Estimates, from a fitted model

Table. ML-estimated band gap [eV].
Ca0.9Sr0.1ClF | 7.84
Rb₂TiP₃.₆₈V₀.₃₂O₁₃ | 2.92
Sn0.03Ge0.97S2 | 3.40
Mg3As2O7.84S0.16 | 5.60
NiPSe₁.₂S₁.₈ | 1.47
Mg2AgGaS4 | 3.23
Fe₀.₈La₀.₂Au₃O₆ | 1.46
CaBeSO | 4.76
Tl₂Zn₃S₄ | 2.50
HSr₀.₉₄Ca₀.₀₆ClO [Pnma] | 6.34
Cd4SnO6Co0.0043Ni0.0008 | 2.43
SrHgSnSe₄ | 2.06
Zn0.41Cd0.59S | 2.80
Ca₃Eu₂B₄O₁₂ | 3.68
Sr1.8Pb0.2YMoO6 | 1.15
Zn₀.₂Cd₂.₈P₂ | 0.78
Dy₀.₇₅Gd₀.₂₅AlO₃ | 7.09
Ga₀.₉₈In₀.₀₂Sb | 0.67
Cu₃Bi₆Se₀.₅S₉.₅I | 0.72
Na2BiO3 | 1.88
Mg0.6Cd0.4AgSb | 0.37
KSn₁.₄₁W₀.₅₉O₆ | 3.59
Ni2GeS4 | 1.07
SrLi₂GeSe₄ | 2.54
Sr1.99Ca0.01Co2O5 | 1.05
Sr₃Mo₂O₉ | 3.55
Ca(GdH4)2 | 2.67
Ge0.0204Ti0.9996Se2 | 0.08
CaMn₂O₃.₂Se₀.₈ | 2.61
CsGe₅LaO₁₂ | 4.73
KCdSb | 0.33
PbHf₀.₁Ti₀.₉O₃ [P4mm] | 3.65